Formula  Space group  Functional  Single-crystal elastic constant C66 [GPa]
Ca$_{4}$YO(BO$_{3}$)$_{3}$  Cm, No. 8  ML-r2SCAN meta-GGA  46
CrSbTe$_{4}$  C2/m, No. 12  ML-r2SCAN+rVV10  10